Estimates for ideal, clean interfaces

an InSe(0001) (P63/mmc)/RaF2(111) stack was studied in ML-r2SCAN+rVV10, where its work of separation W_sep equals 0.8 J/m2.
a Ca2Nb2O7(110)/Pr2O2Se(0001) stack was studied in ML-r2SCAN+rVV10, where its work of separation W_sep equals 0.91 J/m2.
Within ML-r2SCAN+rVV10, a CoB(110)/Ta(110) stack is found to have a work of separation W_sep of 5.64 J/m2.
a BiOBr(001)/RbH(100) stack was studied in ML-r2SCAN+rVV10, where its work of separation W_sep equals 0.23 J/m2.
Within ML-r2SCAN+rVV10, a ZrAl3(101)/Mo(110) stack is found to have a work of separation W_sep of 4.03 J/m2.
a ZrRu(110)/Hf2Si(211) stack was studied in ML-r2SCAN+rVV10, where its work of separation W_sep equals 3.99 J/m2.
Fm-3m Rh(100) on Pm-3n Nb3Sn(100) was studied in ML-r2SCAN+rVV10, where its work of separation W_sep equals 5.2 J/m2.
an Ag(110)/trigonal SiO2(10-10) stack was studied in ML-r2SCAN+rVV10 (remark: this method failed a lab check: work of separation), where its work of separation W_sep equals 1.43 J/m2.
Within ML-r2SCAN+rVV10, Pnnm In4Se3(100) on F-43m AlAs(100) is found to have a work of separation W_sep of 1.19 J/m2.
P213 RuSi(100) on P42/mnm CoF2(100) was studied in ML-r2SCAN+rVV10, where its work of separation W_sep equals 0.85 J/m2.
Within ML-r2SCAN+rVV10, a TiC(100)/Ba2SnO4(001) stack (remark: this method failed a lab check: work of separation) is found to have a work of separation W_sep of 0.9 J/m2.
a Mo(100)/W2C(010) stack was studied in ML-r2SCAN+rVV10, where its work of separation W_sep equals 5.39 J/m2.
Within ML-r2SCAN+rVV10, a Hf2Ge(112)/Ba4As2O(101) stack (remark: this method failed a lab check: work of separation) is found to have a work of separation W_sep of 1.37 J/m2.
a PtTe2(0001)/β-MoTe2(001) stack was studied in ML-r2SCAN+rVV10, where its work of separation W_sep equals 0.34 J/m2.
a TbMg(100)/V8N(100) stack was studied in ML-r2SCAN+rVV10, where its work of separation W_sep equals 3.31 J/m2.
Pnnm OsP2(001) on Pn-3m Cu2O(111) was studied in ML-r2SCAN+rVV10, where its work of separation W_sep equals 2.17 J/m2.
an IrSi(101)/SrH2(011) stack was studied in ML-r2SCAN+rVV10 (remark: this method failed a lab check: work of separation), where its work of separation W_sep equals 1.39 J/m2.
a LiZnP(110)/P(010) stack was studied in ML-r2SCAN+rVV10, where its work of separation W_sep equals 0.44 J/m2.
Within ML-r2SCAN+rVV10, a V3Si(100)/Mg(10-10) stack is found to have a work of separation W_sep of 2.19 J/m2.
Within ML-r2SCAN+rVV10, a NbC(100)/YSe(100) stack is found to have a work of separation W_sep of 1.33 J/m2.
Within ML-r2SCAN+rVV10, a ZrB12(100)/InN(10-10) stack (remark: this method failed a lab check: work of separation) is found to have a work of separation W_sep of 2.33 J/m2.
a MoO3(100)/CaH2(001) stack was studied in ML-r2SCAN+rVV10, where its work of separation W_sep equals 0.77 J/m2.
Im-3m Mo(100) on Cmcm Hf3AlN(001) was studied in ML-r2SCAN+rVV10, where its work of separation W_sep equals 4.74 J/m2.
the Sr(111)/NiGe(111) interface was studied in ML-r2SCAN+rVV10 (remark: this method has passed no lab check, and failed one on pairs that react), where its work of separation W_sep equals 1.92 J/m2.